A fitted model's guesses for known or invented materials (not calculations):

We ran ML-r2SCAN on Nb5Mo in #123 and found that its cohesive energy including spin-orbit coupling is 6.27 eV per atom.

We ran ML-r2SCAN+rVV10 on Y2MgHfTe6 in #162 and found that its cohesive energy including spin-orbit coupling is 4.31 eV per atom.

We ran ML-r2SCAN on LaCu4Bi3 in #123 and found that its cohesive energy including spin-orbit coupling is 3.22 eV per atom.

When HfZr3Ti2Sn3C3 in #99 is calculated with ML-r2SCAN, the cohesive energy including spin-orbit coupling is 6.12 eV per atom.

When HfPa3As3S12O2 in #81 is calculated with ML-r2SCAN, the cohesive energy including spin-orbit coupling is 4.89 eV per atom.

We ran ML-r2SCAN on La12CoSi5Sb2Rh in #157 and found that its cohesive energy including spin-orbit coupling is 4.81 eV per atom.

We ran ML-r2SCAN+rVV10 on Cs2BaPbGe2 in #26 and found that its cohesive energy including spin-orbit coupling is 2.70 eV per atom.

When MoAu6Al in R-3 is calculated with ML-r2SCAN, the cohesive energy including spin-orbit coupling is 3.88 eV per atom.

We ran ML-r2SCAN on Y2Pt9Ge in #123 and found that its cohesive energy including spin-orbit coupling is 5.62 eV per atom.

We ran ML-r2SCAN+rVV10 on C12H12I2O16Eu2 in #2 and found that its cohesive energy including spin-orbit coupling is 4.95 eV per atom.

We ran ML-r2SCAN on IrAsS in #198 and found that its cohesive energy including spin-orbit coupling is 4.80 eV per atom.

We ran ML-r2SCAN on CaPdSb in #187 and found that its cohesive energy including spin-orbit coupling is 3.93 eV per atom.

When HfScSb in #62 is calculated with ML-r2SCAN, the cohesive energy including spin-orbit coupling is 4.84 eV per atom.

We ran ML-r2SCAN on Ge8NiBi2 in #12 and found that its cohesive energy including spin-orbit coupling is 3.36 eV per atom.

We ran ML-r2SCAN+rVV10 on SrMgAg2Sb2 in #164 and found that its cohesive energy including spin-orbit coupling is 3.16 eV per atom.

We ran ML-r2SCAN on CaPdPt4Zn2 in #187 and found that its cohesive energy including spin-orbit coupling is 4.27 eV per atom.